Properties predicted by machine learning for materials that may not exist (not calculations)

Q: What does ML-r2SCAN+rVV10 give for Fm-3m Co(100) on Cmcm FeAl6(001), fit 2 (remark: this method failed a lab check)?
A: The interfacial work of separation is 4.0 J/m².

Task: estimate the ML-r2SCAN+U result for AcCrSbO$_6$ (space group Cc, monoclinic).
Answer: E$_f$ -2.5 eV/atom

Task: estimate the ML-r2SCAN+rVV10 result for a Mo(100) contact to ML MoTe$_2$.
Answer: energy per unit area to separate the interface into unrelaxed slabs 2.1 J/m²

Q: What does ML-HSE06+SOC give for an In$_{0.125}$Al$_{0.375}$Ga$_{0.5}$N/In$_{0.3125}$Al$_{0.4375}$Ga$_{0.25}$N heterostructure, coherently strained to (0001)-oriented In$_{0.1875}$Ga$_{0.8125}$N (remark: this method failed a lab check)?
A: The valence band offset (In$_{0.125}$Al$_{0.375}$Ga$_{0.5}$N relative to In$_{0.3125}$Al$_{0.4375}$Ga$_{0.25}$N) is -0.1 eV.

Q: What does ML-r2SCAN+rVV10 with HSE06 band edges give for Se vacancy in Bi2Ge3Se6 (space group R-3m) (in the growth that favours it most) (remark: further charges may be stable)?
A: The defect formation energy E^f for a mid-gap Fermi level is 1.0 eV.

Q: What does ML-r2SCAN with HSE06 band edges give for the ZrW$_2$/3C-SiC(110) interface (remark: this method failed a lab check)?
A: The electron Schottky barrier is 0.5 eV.

Task: estimate the ML-r2SCAN with HSE06's shift result for amorphous HfO$_2$–TiO$_2$–SiO$_2$ (44 mol% HfO$_2$, 30 mol% TiO$_2$, 26 mol% SiO$_2$) (remark: a learned potential made the glass; this method failed a lab check).
Answer: estimated Tauc band gap 4.4 eV

Q: What does an ML model of a dielectric-dependent hybrid+SOC give for BaTiO3/PbSnO3 on KNb0.75Sb0.25O3(001) (remark: this method failed a lab check)?
A: The valence band offset (BaTiO$_3$ relative to PbSnO$_3$) is -0.2 eV.